Estimated by a model fitted to DFT

ML-r2SCAN+rVV10 gives HfN(100)/RbGeI3(100) (remark: this method failed a lab check: work of separation) a work of separation of 1 J/m². ML-r2SCAN+rVV10 gives Sr(001) on Ta2B(101) (CuAl2 structure) (remark: this method has passed no lab check, and failed one on pairs that react) a work of separation of 1.9 J/m². ML-r2SCAN+rVV10 predicts that Mo3Ge(100)/HfN(100) has a work of separation of 3 J/m². ML-r2SCAN+rVV10 gives WC(10-10)/Mo2C(101) a work of separation of 4.9 J/m². ML-r2SCAN+rVV10 predicts that P63/mmc Ti3AlC2(0001) on I4/mcm Hf2Ge(112) has a work of separation of 3.8 J/m². ML-r2SCAN+rVV10 gives Mo3Ge(100)/rhombohedral InSe(0001) (remark: this method failed a lab check: work of separation) a work of separation of 1.7 J/m². ML-r2SCAN+rVV10 gives TbHg(111)/TiW(100) [bcc (100)] a work of separation of 3 J/m². ML-r2SCAN+rVV10 predicts that Pm-3m LaB6(111) on Fm-3m Pt(111) has a work of separation of 3.4 J/m².